- RbNbO3 [Pm-3m]: ML-r2SCAN meta-GGA mh 1.84 m0
- SrAgP [P63/mmc]: ML-r2SCAN meta-GGA B0 62 GPa
- BaCu3GaS4 [P3221]: ML-r2SCAN+rVV10 mh 1.21 m0
- C20H10CoN12 [P-1]: ML-r2SCAN+rVV10 CBM effective mass 18.5 m0